Surrogate-model predictions

1. Fm-3m Co(111) on Fm-3m CoO(100): surrogate r2SCAN+rVV10 (remark: this method failed a lab check: work of separation) work of separation per unit area 1.2 J m-2